Crystal  Space group  Theory  Remark  Result
orthorhombic Zr8Sn3Pd4Pt2  Immm, #71  ML-DFT-HSE06  -  predicted band gap 0.00 eV
trigonal Er3Cu10Pd4Au3  P3, #143  ML-DFT-r2SCAN  4f levels left out  predicted band gap 0.00 eV
amorphous Si35Ta33Sr32 oxide  -  ML-DFT-HSE06  a learned potential made the glass  predicted gap with tail states 5.11 eV
HfIn2Ag4Ge2O11  C2/m  ML-DFT-r2SCAN  -  shear modulus 38.8 GPa